amorphous Se41Te59 was studied in ML-DFT-HSE06 (remark: a learned potential made the glass), where its predicted gap without tail states equals 1.3 eV. Within ML-DFT-r2SCAN, amorphous 80.2SiO2–12.6Sc2O3–5.4Al2O3–1.8Ta2O5 (mol%) (remark: a learned potential made the glass) is found to have a predicted gap with tail states of 4.3 eV. Within ML-DFT-r2SCAN, amorphous Si0.57Mg0.43O1.411N0.106 (remark: a learned potential made the glass) is found to have a predicted gap with tail states of 3.8 eV. Within ML-DFT-HSE06, amorphous Sr0.74Si0.26O0.84N0.28 (remark: a learned potential made the glass) is found to have a predicted gap with tail states of 2.9 eV. Within ML-DFT-HSE06, amorphous 70Ga2O3–30La2O3 (mol%) (remark: a learned potential made the glass) is found to have a predicted gap with tail states of 4.6 eV. amorphous As19Ga13Ge8S60 was studied in ML-r²SCAN+D3 (remark: a learned potential made the glass), where its predicted gap without tail states equals 2.0 eV. Within ML-DFT-HSE06, amorphous As24Sb3Te73 (remark: a learned potential made the glass) is found to have a predicted gap without tail states of 1.2 eV. amorphous 68.4SiO2–22.4Sc2O3–7.2Y2O3–2La2O3 (mol%) was studied in ML-DFT-r2SCAN (remark: a learned potential made the glass), where its predicted gap with tail states equals 4.4 eV. amorphous Sb24As22S42Se12 was studied in ML-r²SCAN+D3 (remark: a learned potential made the glass), where its predicted gap without tail states equals 1.7 eV. amorphous 55.3MgO–23La2O3–8.6Sc2O3–13.2SiO2 (mol%) was studied in ML-DFT-r2SCAN (remark: a learned potential made the glass), where its predicted gap with tail states equals 3.9 eV. amorphous Si0.57Al0.43O1.276N0.339 was studied in ML-DFT-HSE06 (remark: a learned potential made the glass), where its predicted gap with tail states equals 4.7 eV. Within ML-DFT-HSE06, amorphous Si0.71Sc0.29O1.615N0.16 (remark: a learned potential made the glass) is found to have a predicted gap with tail states of 4.8 eV. amorphous As20Si4Se62Te14 was studied in ML-r²SCAN+D3 (remark: a learned potential made the glass), where its predicted gap without tail states equals 1.5 eV. amorphous 37Al2O3–54.8MgO–8.2TiO2 (mol%) was studied in ML-DFT-r2SCAN (remark: a learned potential made the glass), where its predicted gap with tail states equals 3.4 eV. amorphous Ge36Sb13Si11Se30S10 was studied in ML-r²SCAN+D3 (remark: a learned potential made the glass), where its predicted gap without tail states equals 1.3 eV. Within ML-DFT-HSE06, amorphous La50Si42Mg8 oxide (remark: a learned potential made the glass) is found to have a predicted gap with tail states of 5.6 eV. Within ML-DFT-HSE06, amorphous As75Ti25 oxynitride with 28% N (remark: a learned potential made the glass) is found to have a predicted gap with tail states of 2.9 eV. Within ML-DFT-r2SCAN, amorphous Si71La26Ta3 oxynitride with 31% N (remark: a learned potential made the glass) is found to have a predicted gap with tail states of 3.2 eV. amorphous Si96Mg4 oxynitride with 10% N was studied in ML-DFT-HSE06 (remark: a learned potential made the glass), where its predicted gap with tail states equals 5.2 eV. Within ML-DFT-HSE06, amorphous As7Si12Ga3Se78 (remark: a learned potential made the glass) is found to have a predicted gap without tail states of 2.3 eV. Within ML-DFT-HSE06, amorphous Sb10Ge30As7Se53 (remark: a learned potential made the glass) is found to have a predicted gap without tail states of 1.9 eV. amorphous As56S44 was studied in ML-r²SCAN+D3 (remark: a learned potential made the glass), where its predicted gap without tail states equals 1.8 eV. amorphous 54SiO2–46MgO (mol%) was studied in ML-DFT-HSE06 (remark: a learned potential made the glass), where its predicted gap with tail states equals 5.4 eV. amorphous 73SiO2–21.2TiO2–5.8Ta2O5 (mol%) was studied in ML-DFT-r2SCAN (remark: a learned potential made the glass), where its predicted gap with tail states equals 3.6 eV. Within ML-DFT-r2SCAN, amorphous Si0.84Sr0.16O1.018N0.548 (remark: a learned potential made the glass) is found to have a predicted gap with tail states of 3.4 eV. amorphous Sb35Ge15Ga19S31 was studied in ML-DFT-HSE06 (remark: a learned potential made the glass), where its predicted gap without tail states equals 1.6 eV. Within ML-DFT-r2SCAN, amorphous Ta69Ti23Si8 oxide (remark: a learned potential made the glass) is found to have a predicted gap with tail states of 3.3 eV. amorphous Si50Al42La8 oxide was studied in ML-DFT-HSE06 (remark: a learned potential made the glass), where its predicted gap with tail states equals 5.6 eV. Within ML-DFT-HSE06, amorphous Si74Al17Ta9 oxynitride with 35% N (remark: a learned potential made the glass) is found to have a predicted gap with tail states of 3.8 eV. Within ML-DFT-r2SCAN, Ga-La-O-N glass (cation ratio Ga:La = 89:11, N/(N+O) = 0.32) (remark: a learned potential made the glass) is found to have a predicted gap with tail states of 2.5 eV. Within ML-DFT-HSE06, amorphous Ga10Si13S77 (remark: a learned potential made the glass) is found to have a predicted gap without tail states of 2.9 eV. amorphous Si8Ge8Te84 was studied in ML-r²SCAN+D3 (remark: a learned potential made the glass), where its predicted gap without tail states equals 1.0 eV.